Estimates for ideal, clean interfaces

HfGeO4(112) deposited on YPO4(100) | estimated r2SCAN+rVV10 | separation work 1.65 J m-2
TiIr3(110) deposited on V3Si(110) | estimated r2SCAN+rVV10 | separation work 7.1 J m-2
SiO2(100) (I-42d) deposited on CuCl(100) | estimated r2SCAN+rVV10 | separation work 1.63 J m-2
δ-NbN(100) deposited on LaMg(110) | estimated r2SCAN+rVV10 | separation work 2.05 J m-2
P63/mmc Sr(0001) on Pnma ZrGe(010) | estimated r2SCAN+rVV10 | separation work 1.64 J m-2
ZrN(100) deposited on Nb4O5(101) | estimated r2SCAN+rVV10 | separation work 2.12 J m-2
Mo(110) on a C-terminated antiperovskite-structured Ti3AlC(111) substrate | estimated r2SCAN+rVV10 (remark: this method has passed no lab check, and failed one on pairs that react) | ideal work of separation (W_sep) 5.39 J m-2
YZn(100) deposited on CaHBr(001) | estimated r2SCAN+rVV10 (remark: this method failed a lab check: work of separation) | separation work 0.34 J m-2
K3Bi(10-10) deposited on AgInSe2(103) | estimated r2SCAN+rVV10 | separation work 0.79 J m-2
Mo3Te4(10-11) deposited on LuPd(100) | estimated r2SCAN+rVV10 | separation work 2.4 J m-2
Sc2C(0001) deposited on Ge(100) | estimated r2SCAN+rVV10 (remark: this method failed a lab check: work of separation) | separation work 2.84 J m-2
TaTe4(100) deposited on Nb3Si2(100) | estimated r2SCAN+rVV10 | separation work 2.16 J m-2